Estimates, from a fitted model

Each compound, then its ML-estimated θ_D [K]
Y3AgTe3Se2 | 200
SrTa6Cr5O20 | 460
LaV4As12 | 380
Pd2GeO4 | 400
AsTeRh (No. 14) | 350
Au0.21Pd0.79Se2 | 210
HgGePd5 (No. 123) | 260
SOs4P12 | 500
CaCrFeAs2 | 260
Al0.75Si0.25 | 430
Rb2SiAs2 | 170
NdTe2S | 190
TmNi2B3C2N2 | 520
Pd2Bi | 180
Zr2Ni0.8Co0.2 | 230
Er2Co2Pd | 240
YAl2C2 | 680
lanthanum(II) fluoride | 310
LaSiPd3 | 240
Ti3Al0.26Ga0.74 (No. 194) | 440
Ba5Bi5Fe4 | 150
Mn1.43Pd0.57 | 340
O18Sc2Si6Zn3 | 620
Tm4Ru3 | 220
Eu2RuO5 | 360
HfNbYVLa | 190
V4CoTe8 | 200
Pd2Pb (Fm-3m) | 180
K2SbCd | 160
Li2AsRh3 (No. 212) | 340
Sr2ZnSbN | 260
Ba2Cu2Co0.7Ni0.3Se2O2 (No. 139) | 220